Machine-learning estimates, not calculations

{"formula": "Pnma Cr3C2(001) on I-4 ZnAl2Se4(100)", "xc": "ML-r2SCAN+rVV10", "remark": "this method failed a lab check: work of separation", "separation work [J m⁻²]": 1.59}
{"formula": "Pnma MoGe2(001) on I41/amd TbPO4(100)", "xc": "ML-r2SCAN+rVV10", "remark": "this method failed a lab check: work of separation", "separation work [J m⁻²]": 1.06}
{"formula": "Fm-3m NiSi2(111) on P63mc ZnO(0001)B", "xc": "ML-r2SCAN+rVV10", "remark": "this method failed a lab check: work of separation", "separation work [J m⁻²]": 2.02}
{"formula": "P21/c Bi2O3(010) on I4/mmm RbAgO(110)", "xc": "ML-r2SCAN+rVV10", "separation work [J m⁻²]": 0.52}
{"formula": "Immm Ti3B4(001) on Pnma PdSi(011)", "xc": "ML-r2SCAN+rVV10", "separation work [J m⁻²]": 3.29}
{"formula": "cubic LaMg₂(100) on a tetragonal FePt(001) substrate", "xc": "ML-r2SCAN+rVV10", "separation work [J m⁻²]": 3.44}
{"formula": "monoclinic V₂O₅(001) on a cubic BeS(111)B substrate", "xc": "ML-r2SCAN+rVV10", "separation work [J m⁻²]": 0.89}
{"formula": "B2 HoMg(110) on a CsCl-type YbIn(110) substrate", "xc": "ML-r2SCAN+rVV10", "separation work [J m⁻²]": 2.14}